Machine-learning estimates, not calculations

estimated r2SCAN+rVV10 gives the Sn(100)/CdAs2(110) interface (remark: this method failed a lab check: work of separation) an interface separation energy of 0.81 J/m².
estimated r2SCAN+rVV10 predicts that the YZn(110)/AlB2-type YSi2(11-20) interface has an interface separation energy of 2.01 J/m².
estimated r2SCAN+rVV10 gives the TiRu(110)/Mg3NF3(100) interface (remark: this method failed a lab check: work of separation) an interface separation energy of 1.74 J/m².
estimated r2SCAN+rVV10 gives Pmn21 Cu2MgSiSe4(010) on P-62m SrAs(10-10) an interface separation energy of 0.96 J/m².
estimated r2SCAN+rVV10 predicts that I4/mmm ZrH2(101) on P4/nmm ThOSe(001) (remark: this method failed a lab check: work of separation) has an interface separation energy of 0.78 J/m².
estimated r2SCAN+rVV10 predicts that P63/mmc Ru(10-10) on P-3m1 PtSe2(0001) has an interface separation energy of 1.88 J/m².
estimated r2SCAN+rVV10 gives the NbPd3(101)/MnIr(110) interface an interface separation energy of 4.44 J/m².
estimated r2SCAN+rVV10 gives the Li3Sb(111)/BiOI(001) interface an interface separation energy of 0.46 J/m².
estimated r2SCAN+rVV10 predicts that the NbIr(101)/Pd2Si(11-21) interface has an interface separation energy of 3.88 J/m².
estimated r2SCAN+rVV10 gives the Cu3Au(111)/Si-terminated La2SiO5(010) interface (remark: this method failed a lab check: a work of adhesion's change between two substrates) a work of interfacial separation per unit area of 0.84 J/m².
estimated r2SCAN+rVV10 predicts that Fm-3m Ni(100) on Cmm2 V2MoO8(010) (remark: this method failed a lab check: work of separation) has an interface separation energy of 2.26 J/m².
estimated r2SCAN+rVV10 gives the ZrRu(111)/Au(110) interface an interface separation energy of 3.72 J/m².
estimated r2SCAN+rVV10 predicts that P63/mmc Ru(0001) on Pnma PdSi(101) has an interface separation energy of 3.69 J/m².
estimated r2SCAN+rVV10 gives R-3m CuCrO2(1-102) on Fm-3m SrO(100) an interface separation energy of 0.72 J/m².
estimated r2SCAN+rVV10 predicts that the TiSi(001)/Li3P(0001) interface (remark: this method failed a lab check: work of separation) has an interface separation energy of 1.16 J/m².
estimated r2SCAN+rVV10 gives the Al(111)/quartz-structured GeO2(0001) interface (remark: this method failed a lab check: a work of adhesion's change between two substrates) a work of interfacial separation per unit area of 0.32 J/m².
estimated r2SCAN+rVV10 gives the YCuS2(100)/Rh2S3(100) interface an interface separation energy of 0.81 J/m².
estimated r2SCAN+rVV10 predicts that the fcc Co(100)/ZnAl2S4(111) interface (remark: this method failed a lab check: work of separation) has an interface separation energy of 1.48 J/m².
estimated r2SCAN+rVV10 predicts that P4/mmm Ba2Nb5O9(001) on R-3m LaCuO2(01-12) (remark: this method failed a lab check: work of separation) has an interface separation energy of 1.11 J/m².
estimated r2SCAN+rVV10 gives the hexagonal Co(10-10)/Sr4P2O(101) interface (remark: this method failed a lab check: work of separation) an interface separation energy of 1.79 J/m².
estimated r2SCAN+rVV10 gives the YB4(100)/HoRh(111) interface an interface separation energy of 3.2 J/m².
estimated r2SCAN+rVV10 gives Cmcm VB(010) on P4/mbm YB4(100) an interface separation energy of 2.94 J/m².
estimated r2SCAN+rVV10 gives La(001) on Ti2N(110) (anti-rutile structure) (remark: this method has passed no lab check, and failed one on pairs that react) a work of interfacial separation per unit area of 2.47 J/m².
estimated r2SCAN+rVV10 predicts that the ScAl3(100)/AuSn4(010) interface has an interface separation energy of 1.8 J/m².
estimated r2SCAN+rVV10 gives the Sb(0001)/CaWO4(001) interface (remark: this method failed a lab check: a work of adhesion's change between two substrates) a work of interfacial separation per unit area of 0.27 J/m².
estimated r2SCAN+rVV10 gives the TiAlN2(001) [rock salt (100)]/CaH2(001) interface (remark: this method failed a lab check: work of separation) an interface separation energy of 1.26 J/m².
estimated r2SCAN+rVV10 predicts that the cubic C(100)/Cs2HgO2(101) interface has an interface separation energy of 0.65 J/m².
estimated r2SCAN+rVV10 predicts that the TbZn(110)/NiGe(101) interface has an interface separation energy of 2.9 J/m².
estimated r2SCAN+rVV10 predicts that P63/mmc Pt2Si3(0001) on Pm-3m BaSnO3(110) (remark: this method failed a lab check: work of separation) has an interface separation energy of 2.56 J/m².
estimated r2SCAN+rVV10 gives the AlB2-type YSi2(10-10)/ZrTe(10-11) interface an interface separation energy of 1.99 J/m².
estimated r2SCAN+rVV10 predicts that the Ti2C(100)/VIr3(100) interface has an interface separation energy of 5 J/m².
estimated r2SCAN+rVV10 predicts that the TiSi2(010) (Cmcm)/BaSiF6(10-10) interface (remark: this method failed a lab check: work of separation) has an interface separation energy of 0.54 J/m².